Estimated by a model fitted to DFT

crystal & theory & remark & work of separation [J/m²] \\
\hline
VN(100) (Fm-3m) on top of Y5Si3(0001) (P6_3/mcm) & estimated r2SCAN+rVV10 & - & 1.63 \\
Hf3AlN(001) (Cmcm) on top of HfB2(0001) (P6/mmm) & estimated r2SCAN+rVV10 & - & 6.7 \\
Fm-3m TbTe(100) on Fd-3m ZnGa2O4(100) & estimated r2SCAN+rVV10 & this method failed a lab check: work of separation & 2.24 \\
Fd-3m Si(110) on R-3m Ba2PCl(10-14) & estimated r2SCAN+rVV10 & - & 1.1 \\